Neural-network predictions for possibly hypothetical materials:

We ran ML-r2SCAN+rVV10 on 1L-MoTe₂/TiS₂ and found that its unrelaxed work of separation is 0.32 J/m².
When monolayer MoSSe (Se side down) on HfSiS is calculated with ML-r2SCAN+rVV10, the unrelaxed work of separation is 0.30 J/m².
When monolayer GaSe on Ni(100) is calculated with ML-r2SCAN+rVV10, the unrelaxed work of separation is 1.13 J/m².
When 1L-Bi₂Te₃/Pt (111) is calculated with ML-r2SCAN+rVV10, the unrelaxed work of separation is 1.65 J/m².
We ran ML-r2SCAN+rVV10 on monolayer SnO on Hf(0001) and found that its unrelaxed work of separation is 1.58 J/m².
When monolayer SnSe2 on TiS2 is calculated with ML-r2SCAN+rVV10, the unrelaxed work of separation is 0.24 J/m².
We ran ML-r2SCAN+rVV10 on 1L-TiS₃/Ni (111) and found that its unrelaxed work of separation is 2.31 J/m².
We ran ML-r2SCAN+rVV10 on 1L-phosphorene/AuAl₂ (111) and found that its unrelaxed work of separation is 1.03 J/m².
When 1L-MoS₂/Ta₂Se is calculated with ML-r2SCAN+rVV10, the unrelaxed work of separation is 0.35 J/m².
We ran ML-r2SCAN+rVV10 on monolayer ZrSe2 on As(01-12) and found that its unrelaxed work of separation is 0.35 J/m².
We ran ML-r2SCAN+rVV10 on 1L-MoTe₂/Mo (100) and found that its unrelaxed work of separation is 2.05 J/m².
When 1L-MoSi₂N₄/Pb (111) is calculated with ML-r2SCAN+rVV10, the unrelaxed work of separation is 0.32 J/m².